Values estimated by a neural network for real and hypothetical materials (not first-principles results).

monoclinic AgPS₃ (C2/m)
functional: ML-r2SCAN+rVV10
remark: without LO-TO splitting
top optical phonon: 617 cm⁻¹

hexagonal AcInGa (P6₃mc)
functional: ML-r²SCAN
remark: without LO-TO splitting
top optical phonon: 174 cm⁻¹

rhombohedral Al₂NbWO₄Cl₈ (R3m)
functional: ML-r2SCAN+U
remark: without LO-TO splitting
top optical phonon: 887 cm⁻¹

rhombohedral BaY₂O₄ (R-3c)
functional: ML-r2SCAN+rVV10
remark: without LO-TO splitting
top optical phonon: 588 cm⁻¹

tetragonal CdGa₂Te₄ (I-4)
functional: ML-r2SCANh
remark: without LO-TO splitting
top optical phonon: 214 cm⁻¹

PrDyAl8Fe4Ru4Pt8 (I4/mmm)
functional: ML-r²SCAN
remark: without LO-TO splitting
top optical phonon: 382 cm⁻¹

SnTe2 (I-42d)
functional: ML-r2SCAN+rVV10
remark: without LO-TO splitting
top optical phonon: 195 cm⁻¹

orthorhombic Gd₆Al₂CuNiO₁₄ (Pccn)
functional: ML-r²SCAN
remark: without LO-TO splitting
top optical phonon: 794 cm⁻¹

rhombohedral In₄SnO₈ (R-3m)
functional: ML-r²SCAN
remark: without LO-TO splitting
top optical phonon: 663 cm⁻¹

tetragonal Cu₃SbTe₄ (I-42m)
functional: ML-r²SCAN
remark: without LO-TO splitting
top optical phonon: 179 cm⁻¹

tetragonal AsGaP₂ (P-4m2)
functional: ML-r²SCAN
remark: without LO-TO splitting
top optical phonon: 393 cm⁻¹

rhombohedral SrSiN₂ (R-3m)
functional: ML-r2SCANh
remark: without LO-TO splitting
top optical phonon: 862 cm⁻¹

tetragonal Ba₂₀TeSe₃S₁₆ (I-4m2)
functional: ML-r2SCAN+rVV10
remark: without LO-TO splitting
top optical phonon: 229 cm⁻¹

monoclinic Zn₂₆SnTe₂₇ (Cm)
functional: ML-PBEsol+U
remark: without LO-TO splitting
top optical phonon: 198 cm⁻¹

monoclinic H₁₈C₁₁NO₈ (P2₁)
functional: ML-r²SCAN
remark: without LO-TO splitting
top optical phonon: 3544 cm⁻¹

C26H24Cl2N8NiO10S2 (P-1)
functional: ML-r2SCAN+rVV10
remark: without LO-TO splitting
top optical phonon: 3485 cm⁻¹

BaAuSb (I41md)
functional: ML-r²SCAN
remark: without LO-TO splitting
top optical phonon: 152 cm⁻¹

orthorhombic MnGaAlO₄ (Cmcm)
functional: ML-r2SCAN+U
remark: without LO-TO splitting
top optical phonon: 829 cm⁻¹

triclinic C₁₆H₁₂F₃NO₄ (P-1)
functional: ML-r²SCAN
remark: without LO-TO splitting
top optical phonon: 3164 cm⁻¹

triclinic C₁₈H₁₀O₄ (P-1)
functional: ML-r2SCAN+rVV10
remark: without LO-TO splitting
top optical phonon: 3203 cm⁻¹

Na2LiGe3SbO10 (Cm)
functional: ML-r²SCAN
remark: without LO-TO splitting
top optical phonon: 883 cm⁻¹

Ni3V2O8 (Cmce)
functional: ML-r2SCAN+U
remark: without LO-TO splitting
top optical phonon: 888 cm⁻¹

monoclinic V₈Hg₁₅As₁₂O₄₀ (P2₁/c)
functional: ML-r²SCAN
remark: without LO-TO splitting
top optical phonon: 930 cm⁻¹

orthorhombic Ti₃WN₄ (Cmmm)
functional: ML-r²SCAN
remark: without LO-TO splitting
top optical phonon: 600 cm⁻¹